Machine-learning estimates, not calculations

Formula & Functional & Remark & Ideal work of separation [J/m^2] \\
\hline
cubic V$_{3}$Ge(110) on cubic ZrRu(110) & ML-estimated r2SCAN+rVV10 & - & 4.49 \\
P63/mmc MnBi(10-10) on P42/mnm RuO2(110) & ML-estimated r2SCAN+rVV10 & - & 1.76 \\
orthorhombic Cr$_{3}$C(001) on tetragonal CsN$_{3}$(100) & ML-estimated r2SCAN+rVV10 & this method failed a lab check: work of separation & 1.18 \\
cubic Co(111) on orthorhombic Ta$_{3}$N$_{5}$(001) & ML-estimated r2SCAN+rVV10 & this method failed a lab check: work of separation & 2.24 \\
Fm-3m Rh2P(110) on Pnma Bi2S3(100) & ML-estimated r2SCAN+rVV10 & this method failed a lab check: work of separation & 1.09 \\
tetragonal FePt(001) on orthorhombic KNbO$_{3}$(100) & ML-estimated r2SCAN+rVV10 & this method failed a lab check: work of separation & 0.1 \\
hexagonal Dy(0001) on rhombohedral RbYS$_{2}$(10$\bar{1}$1) & ML-estimated r2SCAN+rVV10 & this method failed a lab check: work of separation & 0.85 \\
tetragonal BaNb$_{4}$O$_{6}$(001) on tetragonal Ta$_{2}$B(211) & ML-estimated r2SCAN+rVV10 & - & 2.27 \\
tetragonal Fe$_{2}$B(101) on cubic Pt(111) & ML-estimated r2SCAN+rVV10 & - & 4.47 \\
P63mc MgTe(10-10) on I4/mcm BaTe2(100) & ML-estimated r2SCAN+rVV10 & - & 0.86 \\
TiSi$_{2}$(001) (Cmcm) on monoclinic LaVO$_{4}$(001) & ML-estimated r2SCAN+rVV10 & this method failed a lab check: work of separation & 0.86 \\
Im-3m Ir3Ge7(110) on Pm-3m YbHg(110) & ML-estimated r2SCAN+rVV10 & - & 2.41 \\
Pm-3m PrMg(110) on P-31m Ta2N(10-10) & ML-estimated r2SCAN+rVV10 & - & 2.78 \\
trigonal IrGe$_{4}$(0001) on monoclinic SrBiO$_{3}$(011) & ML-estimated r2SCAN+rVV10 & this method failed a lab check: work of separation & 1.58 \\
Cd(0001) on AlN(11−20) (wurtzite structure) & ML-estimated r2SCAN+rVV10 & this method failed its lab check & 0.85 \\
cubic Cs(110) on tetragonal CuGaS$_{2}$(110) & ML-estimated r2SCAN+rVV10 & this method failed a lab check: work of separation & 0.93 \\
Pm-3m MgPd(110) on Pm-3m ZrRu(100) & ML-estimated r2SCAN+rVV10 & - & 3.12 \\
Pm-3m PdCu3(100) on Pm-3m Pd3Sn(100) & ML-estimated r2SCAN+rVV10 & - & 3.67 \\
tetragonal HfSiO$_{4}$(101) on tetragonal GeO$_{2}$(100) & ML-estimated r2SCAN+rVV10 & - & 0.56 \\
P6/mmm SrPd5(10-10) on Pm-3m RuAl(110) & ML-estimated r2SCAN+rVV10 & - & 3.75 \\
tetragonal Sr$_{4}$As$_{2}$O(001) on monoclinic ZnWO$_{4}$(010) & ML-estimated r2SCAN+rVV10 & - & 1.26 \\
orthorhombic SrY$_{2}$O$_{4}$(101) on cubic LiBr(110) & ML-estimated r2SCAN+rVV10 & - & 0.56 \\
cubic CuS$_{2}$(100) on cubic LuMg(100) & ML-estimated r2SCAN+rVV10 & - & 5.57 \\
Pm-3m PrMg(110) on I4/mmm Gd2BiO2(101) & ML-estimated r2SCAN+rVV10 & - & 1.71 \\
rhombohedral Ba$_{3}$V$_{2}$O$_{8}$(0001) on rhombohedral CaPtF$_{6}$(01$\bar{1}$2) & ML-estimated r2SCAN+rVV10 & - & 0.37 \\
tetragonal Hf$_{5}$Te$_{4}$(110) on tetragonal CaMoO$_{4}$(001) & ML-estimated r2SCAN+rVV10 & this method failed a lab check: work of separation & 1.05 \\
Fd-3m LuRh2(100) on P63/mmc Ho(10-10) & ML-estimated r2SCAN+rVV10 & - & 3.91 \\
monoclinic Hf$_{2}$Te(100) on hexagonal Hf$_{3}$Al$_{3}$C$_{5}$(0001) & ML-estimated r2SCAN+rVV10 & - & 1.99 \\
TiSi$_{2}$(111) (Fddd) on monoclinic ZrMo$_{2}$O$_{8}$(20$\bar{1}$) & ML-estimated r2SCAN+rVV10 & this method failed a lab check: work of separation & 0.9 \\
tetragonal CoSn$_{2}$(101) on tetragonal TiGa$_{3}$(101) & ML-estimated r2SCAN+rVV10 & - & 2.04 \\
tetragonal Sn(100) on hexagonal YB$_{2}$(11$\bar{2}$0) & ML-estimated r2SCAN+rVV10 & - & 1.85 \\
Fm-3m Tl2PtCl6(111) on Fm-3m BaTe(100) & ML-estimated r2SCAN+rVV10 & - & 0.41 \\